Every entry in this file is a machine-learned estimate of what the listed functional would return, not a calculated or measured result. Some random noise has been added.

Here the trapping energy (energy released when the neutral cluster binds one more neutral interstitial) for Ge (Fd-3m) containing an interstitial W atom attached to a vacancy decorated with four Zn on adjacent substitutional sites is given by estimated HSE06 as 2.4 eV.
Estimated complex binding energy (sum of the two neutral formation energies minus that of the neutral pair) for a complex of Ba on the Ge sublattice and an interstitial Au atom at nearest-neighbour separation in germanium (estimated HSE06): 2.2 eV.
Note that the estimated HSE06 pairwise binding energy for the 1NN complex of one Sr atom in place of a host Ge atom with a single Cu atom replacing Ge in germanium (remark: all defects neutral) is 1.9 eV.
Within the estimated HSE06 approximation, the binding energy (separated minus paired, all defects neutral) for germanium with Ag at a site normally held by Ge sitting right next to the Pd interstitial takes the value 1.5 eV.
The entry for the vacancy-centred SSeV cluster in germanium records the estimated HSE06 full dissociation energy (cost of separating the cluster into a vacancy and individual dopants, all neutral) as 4.8 eV.
For the pairing energy (isolated neutral defects minus neutral pair, positive if bound) of the first-neighbour pair formed by one Ta atom in an interstitial position and an interstitial Al atom in germanium, estimated HSE06 yields about 1.2 eV.
Here the binding energy (neutral pair relative to its separate neutral parts, positive if bound) for SiGe, ordered as zinc blende (the real alloy is random) containing B at a site normally held by Si and Al occupying one Ge site as nearest neighbours is given by estimated HSE06 as -0.1 eV.
For one Ru atom in an interstitial position and O substituting for Si on neighbouring sites in SiGe, ordered as zinc blende (the real alloy is random) (remark: all defects neutral), the estimated HSE06 defect-defect binding energy is about 2.1 eV.
In the case of an interstitial C atom trapped by a monovacancy with four Be substituted in its first shell in germanium (remark: all defects neutral), the stepwise interstitial binding energy from estimated HSE06 is 3.19 eV.
